At the ML-HSE06 level, the (110) face of C28H26N4O6 (P-1) (from the bulk band edges) shows a valence band maximum below the vacuum level of 5.97 eV.
At the ML-r2SCAN+rVV10 level, the (001) surface of As2OS2 (C2/m) shows a surface energy of 0.21 J/m2.
At the ML-r2SCAN on a learned potential's paths level, Ni migration by the interstitial mechanism in MgNiGe2 (Cmcm) (path: the easiest) shows a diffusion barrier of 0.63 eV.
At the ML-r2SCAN level, amorphous Al39Sc30Lu19Si12 oxide (remark: a learned potential made the glass) shows a static dielectric constant of 11.9.
According to ML-r2SCAN+rVV10, Pt(001) on ZrC(110) (rock salt structure) (remark: this method failed a lab check) has an interface separation energy of 4.91 J/m2.
According to ML-r2SCAN, Ag2Cr3Hf4Sn3O24 (C2) has an ε(0) of 15.7.
At the ML-r2SCAN+rVV10 with HSE06 band edges level, monolayer Bi2Te3 on Ru(0001) (remark: this method failed a lab check) shows an electron injection barrier of -0.72 eV.
According to ML-r2SCAN, RhIn2Sn (P3) has a Drude plasma frequency of 3.58 eV.